Properties predicted by machine learning for materials that may not exist

[ML-DFT-r2SCAN] Sc₄RhIn₃ (space group Pmm2): interband ε2 (0.75 eV) = 42.4